# ML estimates for materials that may not exist (not calculations)

We ran ML-r2SCAN+rVV10 with HSE06 band edges on Bi(0001) on CdF2(111) (fluorite structure) and found that its electron barrier height is 0.45 eV.

When Mg(0001) bonded to TiO2-ended cubic perovskite-structured SrTiO3(001) is calculated with ML-r2SCAN+rVV10 with HSE06 band edges, the electron barrier height is -0.05 eV.